Learned estimates of DFT results for materials that may not exist (not calculations):

Compound; Space group; Theory; Maximum energy harvesting figure of merit [GPa]
CrZrNbO6; P42nm; ML-r2SCAN+U and HSE06; 1.4